Estimates for ideal, clean interfaces

the Pd (111)/PdSi (111) (MnP type) interface was studied in estimated r²SCAN+rVV10 (remark: this method has passed no lab check, and failed one on pairs that react), where its W_sep equals 3.73 J/m². Within estimated r²SCAN+rVV10, P63/mmc Pt2Si3(0001) on Cmce CoGe2(111) is found to have a W_sep of 2.04 J/m². rhombohedral Ca₂AsI (0001) covered by WC-type ZrTe (11-20) was studied in estimated r²SCAN+rVV10 (remark: this method failed a lab check: work of separation), where its W_sep equals 0.46 J/m². Within estimated r²SCAN+rVV10, P42/nmc HfO2(101) on P-3m1 La2O2S(0001) is found to have a W_sep of 1.21 J/m². Within estimated r²SCAN+rVV10, cubic SrHg (111) covered by cubic FeNi₃ (111) is found to have a W_sep of 2.23 J/m². Within estimated r²SCAN+rVV10, bcc Ta (100) covered by tetragonal Hf₂Si (101) is found to have a W_sep of 4.22 J/m². CrB-type TaB (001) covered by hexagonal Hf₅Ge₃ (10-10) was studied in estimated r²SCAN+rVV10, where its W_sep equals 5.03 J/m². Within estimated r²SCAN+rVV10, cubic Bi₂Sn₂O₇ (110) covered by rhombohedral LaAlO₃ (11-20) is found to have a W_sep of 1.06 J/m². Within estimated r²SCAN+rVV10, fcc Cu (100) covered by tetragonal Ta₅Si₃ (101) is found to have a W_sep of 3.48 J/m². Within estimated r²SCAN+rVV10, orthorhombic HfGeTe₄ (010) covered by trigonal SrZn₂P₂ (0001) is found to have a W_sep of 0.28 J/m². Within estimated r²SCAN+rVV10, rhombohedral Sb (0001) covered by anti-ThCr2Si2-type Gd₂BiO₂ (001) is found to have a W_sep of 1.63 J/m². I4/mcm CuAl2(110) on Pbcn MgNb2O6(100) was studied in estimated r²SCAN+rVV10 (remark: this method failed a lab check: work of separation), where its W_sep equals 1.21 J/m². I4/mcm Ta2Ni(101) on P42/mnm RuO2(110) was studied in estimated r²SCAN+rVV10, where its W_sep equals 4.95 J/m². Within estimated r²SCAN+rVV10, rock-salt GdSb (100) covered by trigonal Ti₃O (10-10) is found to have a W_sep of 2.63 J/m². Pm-3m TaIr3(111) on Fd-3m MgCu2(111) was studied in estimated r²SCAN+rVV10, where its W_sep equals 4.25 J/m². SiO₂ (101) (P4₁2₁2) covered by cubic DyH₂ (111) was studied in estimated r²SCAN+rVV10 (remark: this method failed a lab check: work of separation), where its W_sep equals 2.45 J/m². Within estimated r²SCAN+rVV10, the Ag (001)/N-ended Ti₃AlN (001) (antiperovskite type) interface (remark: this method has passed no lab check, and failed one on pairs that react) is found to have a W_sep of 1.89 J/m². hexagonal Nb₃S₄ (11-20) covered by rhombohedral As (0001) was studied in estimated r²SCAN+rVV10, where its W_sep equals 0.46 J/m². the Pd (111)/Ta-ended Ta₂N (10−11) (ε-Fe2N type) interface was studied in estimated r²SCAN+rVV10 (remark: this method has passed no lab check, and failed one on pairs that react), where its W_sep equals 5.17 J/m². hexagonal Zr₃Al₃C₅ (0001) covered by cubic PrB₆ (111) was studied in estimated r²SCAN+rVV10, where its W_sep equals 2.37 J/m². wurtzite CuI (10-10) covered by orthorhombic Pd₂B (110) was studied in estimated r²SCAN+rVV10 (remark: this method failed a lab check: work of separation), where its W_sep equals 1.25 J/m². Within estimated r²SCAN+rVV10, tetragonal MgSiAs₂ (101) covered by cubic SrTl (110) (remark: this method failed a lab check: work of separation) is found to have a W_sep of 1.4 J/m². cubic ZrN (100) covered by orthorhombic Ru₄Si₃ (001) was studied in estimated r²SCAN+rVV10, where its W_sep equals 2.93 J/m². Within estimated r²SCAN+rVV10, I-42d AgGaSe2(103) on C2/m Ga2O3(100) is found to have a W_sep of 0.32 J/m². Within estimated r²SCAN+rVV10, tetragonal CdGeAs₂ (110) covered by orthorhombic CrB (010) (remark: this method failed a lab check: work of separation) is found to have a W_sep of 3.17 J/m². Within estimated r²SCAN+rVV10, P6/mmm NbAu2(10-10) on P63/mmc Nb2AlC(0001) is found to have a W_sep of 5.08 J/m². trigonal GaAsO₄ (01-12) covered by bcc Li (100) was studied in estimated r²SCAN+rVV10 (remark: this method failed a lab check: work of separation), where its W_sep equals 2.76 J/m². Within estimated r²SCAN+rVV10, Imm2 Cu2GeTe3(121) on Ibam SiS2(100) (remark: this method failed a lab check: work of separation) is found to have a W_sep of 0.17 J/m². Within estimated r²SCAN+rVV10, FeB-type ZrGe (110) covered by fcc Cu (100) is found to have a W_sep of 2.48 J/m². Within estimated r²SCAN+rVV10, cubic YH₂ (111) covered by hexagonal Ta₂AlC (0001) is found to have a W_sep of 2.63 J/m². Within estimated r²SCAN+rVV10, Fd-3m LaRu2(111) on Pm-3m ScPt3(100) is found to have a W_sep of 3.43 J/m². Within estimated r²SCAN+rVV10, hexagonal NbB₂ (0001) covered by fcc Pt (100) is found to have a W_sep of 6.79 J/m².